Aluminum at the cadmium position in ordered Cd₀.₅Zn₀.₅Se (Cm) was studied in ML-HSE06 (remark: further charges may be stable), where its trap level Et − Ev (+1/0) equals 1.8 eV. Within ML-r2SCAN+rVV10, non-crystalline B₀.₆₈Al₀.₃₂Ox (remark: a learned potential made the glass) is found to have a formation energy per atom (E_form) of -2.7 eV atom⁻¹.